Values estimated by a neural network for real and hypothetical materials

Q: What does ML-r2SCAN give for AgScCu6 in #221?
A: The interband ε2 (0.75 eV) is 41.

Task: estimate the ML-r2SCAN result for Mg3Ir2CuGa3 in #189.
Answer: interband ε2 (0.75 eV) 62

Q: What does ML-r2SCAN give for Ba2Tb2Ti9Tc3Ge2O4 in #71?
A: The interband ε2 (0.75 eV) is 26.

Task: estimate the ML-r2SCAN result for MgTaCu6Ni11Sn in #1.
Answer: interband ε2 (0.75 eV) 67

Q: What does ML-r2SCAN+rVV10 give for Cr6Ge3Sb2Te in P21/m?
A: The interband ε2 (0.75 eV) is 29.

Task: estimate the ML-r2SCAN result for Nb12Si4Pt5RhAu3 in #166.
Answer: interband ε2 (0.75 eV) 62

Q: What does ML-r2SCAN give for Y2Rh3Ir3 in R-3m?
A: The interband ε2 (0.75 eV) is 71.

Q: What does ML-r2SCAN give for Ta5Ni in #12?
A: The interband ε2 (0.75 eV) is 76.

Task: estimate the ML-r2SCAN result for Fe3AuC in Pm-3m.
Answer: interband ε2 (0.75 eV) 40

Task: estimate the ML-r2SCAN result for Mg30Pt17Zn2 in #115.
Answer: interband ε2 (0.75 eV) 66

Task: estimate the ML-r2SCAN result for La2AuGa2 in C2/m.
Answer: interband ε2 (0.75 eV) 42

Q: What does ML-r2SCAN give for TmRhPt in #189?
A: The interband ε2 (0.75 eV) is 47.

Q: What does ML-r2SCAN give for Mg3Zn2In in P4/mmm?
A: The interband ε2 (0.75 eV) is 52.

Task: estimate the ML-r2SCAN result for Sc3Ti2PtGa3 in #189.
Answer: interband ε2 (0.75 eV) 38

Task: estimate the ML-r2SCAN result for ErGa in I41/amd.
Answer: interband ε2 (0.75 eV) 32

Task: estimate the ML-r2SCAN result for Zr2Ti2Al5MoPd6 in #123.
Answer: interband ε2 (0.75 eV) 44

Q: What does ML-r2SCAN+rVV10 give for Lu6Ti2SbTe3 in #12?
A: The interband ε2 (0.75 eV) is 23.

Q: What does ML-r2SCAN give for CaCu47Ge6BiPd3 in #1?
A: The interband ε2 (0.75 eV) is 82.

Task: estimate the ML-r2SCAN result for La4ScZn2Ga2Ni9 in #3.
Answer: interband ε2 (0.75 eV) 50

Q: What does ML-r2SCAN give for ErFeZn2 in R3m?
A: The interband ε2 (0.75 eV) is 50.

Q: What does ML-r2SCAN give for Ba3ZnAgSb2O8 in #119?
A: The interband ε2 (0.75 eV) is 1.9.

Q: What does ML-r2SCAN give for Sc2Mn3Ni10Hg in #65?
A: The interband ε2 (0.75 eV) is 48.

Q: What does ML-r2SCAN give for La8Sc in #116?
A: The interband ε2 (0.75 eV) is 70.

Q: What does ML-r2SCAN give for Ag6Rh5In in #71?
A: The interband ε2 (0.75 eV) is 63.